Machine-learning estimates, not calculations

compound	functional	ideal work of separation [J/m2]
Cr(100) covered by Ti₃AlC(100)	ML-estimated r²SCAN+rVV10	4